Estimated by a model fitted to DFT

Q: What does ML-estimated r2SCAN+rVV10 give for a film of Be(0001) [P63/mmc] on WSi2(110) [I4/mmm]?
A: The work of separation per unit area is 3.12 J/m².

Task: estimate the ML-estimated r2SCAN+rVV10 result for I4/mmm Gd2BiO2(001) on C2/m Sb2AsS2(20-1) (remark: this method failed a lab check: work of separation).
Answer: work of separation per unit area 2.13 J/m²

Task: estimate the ML-estimated r2SCAN+rVV10 result for a film of TiAl3(112) [I4/mmm] on InBi(102) [P4/nmm].
Answer: work of separation per unit area 1.16 J/m²

Q: What does ML-estimated r2SCAN+rVV10 give for a film of ZrO2(111) [Fm-3m] on LuVO4(100) [I41/amd]?
A: The work of separation per unit area is 1.27 J/m².